Formula  Symmetry  Functional  Conduction-band spin-splitting constant α [eV Å]
SrRh2PtO6  R3  ML-r²SCAN with spin–orbit coupling  0.1988
FeMg(TeO₃)₂  C2/c, No. 15  ML-r²SCAN with spin–orbit coupling  0.0000
LiGa(CO₃)₂  R3̄, No. 148  ML-r²SCAN with spin–orbit coupling  0.0000
CdB3N3O13  Pc  ML-r²SCAN with spin–orbit coupling  0.0422